ML estimates for known or invented materials.

Q: What does ML-r2SCAN+rVV10 give for Ba2SrTh3As6S24 (P-1, no. 2)?
A: The estimated E_gap is 2.1 eV.

Task: estimate the ML-r2SCAN+rVV10 result for face-centered cubic Au(110) grown on cubic AlP(110) (remark: this method failed a lab check).
Answer: interface separation energy 1.6 J/m^2